# Surrogate-model predictions for possibly hypothetical materials (not simulated directly)

Formula, Symmetry, Functional, Polaronic hole mass [mₑ]
ScMoSbO6, Pna21, ML-r2SCAN, 7.1
Mg₂CdZnS₄, "I4̄2m, #121", ML-r2SCAN, 1.59
ZnIn₂TeS₃, "P1, #1", ML-r²SCAN+rVV10 and r²SCAN, 0.61
Zn₂BeO₃, "Imm2, #44", ML-r2SCAN, 2.81
Li₆InN₃, "P6₃/m, #176", ML-r2SCAN, 4.3
MgB2C2, Pnnm, ML-r2SCAN, 0.80
PtSi₃P₂, "P1, #1", ML-r2SCAN, 0.297
SrGe₂As₂, "P4₂mc, #105", ML-r²SCAN+rVV10 and r²SCAN, 0.215
Mg₂Te₃O₈, "C2/m, #12", ML-r2SCAN, 6.1
Pb₃Sb₈S₁₅, "Pm, #6", ML-r²SCAN+rVV10 and r²SCAN, 1.66
In2AlSbSe3, Cm, ML-r²SCAN+rVV10 and r²SCAN, 0.61
CaYAgSe₂Te, "Cmcm, #63", ML-r2SCAN, 0.76